Values estimated by a neural network for materials that may not exist

## HfTiSi2 (P1)
ML-r2SCAN, quasi-harmonic to first order results
r²SCAN orientation-averaged coefficient of linear thermal expansion at 300 K: 8 ppm/°C

## DyMg4Cd2InCu (P-3m1)
ML-r2SCAN, quasi-harmonic to first order results
r²SCAN orientation-averaged coefficient of linear thermal expansion at 300 K: 18 ppm/°C